Output of a DFT surrogate for possibly hypothetical materials

ML-r2SCAN+rVV10 gives KSbP2S6 (P21) an estimated band gap volume deformation potential of 1.12 eV.
ML-r2SCAN gives TiSr4N4 (P-1, no. 2) an estimated band gap volume deformation potential of -2.74 eV.
ML-r2SCAN+rVV10 predicts that LiBiTeSe (P2_1/c, no. 14) has an estimated band gap volume deformation potential of 0.30 eV.
ML-r2SCAN predicts that Ba3Nb2C3O14 (R3c) has an estimated band gap volume deformation potential of -1.43 eV.